Estimates for ideal, clean interfaces

According to ML-estimated r2SCAN+rVV10, the tetragonal TiAl3 (001)/rhombohedral BaSnF6 (10-10) interface (remark: this method failed a lab check: work of separation) has a work per unit area to separate the interface into two free surfaces of 1.19 J m-2.

According to ML-estimated r2SCAN+rVV10, Pm-3m CoAl(110) on Pm-3m TiRe(110) has a work per unit area to separate the interface into two free surfaces of 4.93 J m-2.

At the ML-estimated r2SCAN+rVV10 level, the cubic YB12 (111)/tetragonal W2B (101) interface shows a work per unit area to separate the interface into two free surfaces of 5.4 J m-2.

According to ML-estimated r2SCAN+rVV10, the cubic TiRu (110)/cubic GaP (100) interface (remark: this method failed a lab check: work of separation) has a work per unit area to separate the interface into two free surfaces of 3.32 J m-2.

At the ML-estimated r2SCAN+rVV10 level, the cubic LaRh2 (111)/cubic ScPt3 (100) interface shows a work per unit area to separate the interface into two free surfaces of 3.45 J m-2.

According to ML-estimated r2SCAN+rVV10, the β-Mo2N (101)/hexagonal TaB2 (10-12) interface has a work per unit area to separate the interface into two free surfaces of 4.71 J m-2.

At the ML-estimated r2SCAN+rVV10 level, the cubic AcH2 (111)/tetragonal MoSi2 (110) interface shows a work per unit area to separate the interface into two free surfaces of 2.05 J m-2.

At the ML-estimated r2SCAN+rVV10 level, Sc (0001) on a BN (0001) (layered boron nitride structure) substrate (remark: this method failed its lab check) shows a reversible work per unit area to separate the interface into two free surfaces of 0.39 J m-2.

At the ML-estimated r2SCAN+rVV10 level, the cubic LaPt2 (110)/cubic MgSe (100) interface (remark: this method failed a lab check: work of separation) shows a work per unit area to separate the interface into two free surfaces of 1.39 J m-2.

According to ML-estimated r2SCAN+rVV10, the C49 ZrSi2 (021)/hexagonal Hf (10-11) interface has a work per unit area to separate the interface into two free surfaces of 3.65 J m-2.

According to ML-estimated r2SCAN+rVV10, the tetragonal InGaAs2 (100) [zincblende (110)]/pyrochlore Ca2Nb2O7 (110) interface has a work per unit area to separate the interface into two free surfaces of 0.48 J m-2.

At the ML-estimated r2SCAN+rVV10 level, Fm-3m Co(100) on I4/mmm TiGa3(101) shows a work per unit area to separate the interface into two free surfaces of 3.78 J m-2.

At the ML-estimated r2SCAN+rVV10 level, the hexagonal Ru (10-10)/rhombohedral RbYS2 (11-20) interface (remark: this method failed a lab check: work of separation) shows a work per unit area to separate the interface into two free surfaces of 1.72 J m-2.

At the ML-estimated r2SCAN+rVV10 level, the cubic Cs2PtCl6 (110)/half-Heusler VFeSb (110) interface shows a work per unit area to separate the interface into two free surfaces of 1.31 J m-2.

At the ML-estimated r2SCAN+rVV10 level, the bcc W (100)/cubic InP (100) interface (remark: this method failed a lab check: work of separation) shows a work per unit area to separate the interface into two free surfaces of 3.64 J m-2.

At the ML-estimated r2SCAN+rVV10 level, Pm-3m Rb3AuO(110) on Cmce BaSiN2(010) shows a work per unit area to separate the interface into two free surfaces of 1.03 J m-2.